Machine-learning estimates, not calculations

I-43d Bi4Ge3O12(110) on Fd-3m Ge(111)
functional: ML-estimated r2SCAN+rVV10
interfacial work of separation: 1.37 J m-2

hexagonal NbAu₂(112̄0)/CaCu5-type ThIr₅(101̄0) stack
functional: ML-estimated r2SCAN+rVV10
interfacial work of separation: 4.05 J m-2

chalcopyrite CuBS₂(101)/cubic SnTe(100) stack
functional: ML-estimated r2SCAN+rVV10
interfacial work of separation: 0.76 J m-2

chalcopyrite CuBS₂(103)/tetragonal Ba₄As₂O(101) stack
functional: ML-estimated r2SCAN+rVV10
interfacial work of separation: 1.19 J m-2

tetragonal BaTe₂(112)/wurtzite CuI(101̄0) stack
functional: ML-estimated r2SCAN+rVV10
interfacial work of separation: 0.63 J m-2

Fd-3m LaPt2(110) on I4/mmm TiH2(112)
functional: ML-estimated r2SCAN+rVV10
interfacial work of separation: 2.39 J m-2

I4/mmm WSi2(001) on P-62m Yb3Si5(10-11)
functional: ML-estimated r2SCAN+rVV10
interfacial work of separation: 2.13 J m-2

monoclinic MgWO₄(110)/ferroelectric orthorhombic ZrO₂(110) stack
functional: ML-estimated r2SCAN+rVV10
interfacial work of separation: 2.93 J m-2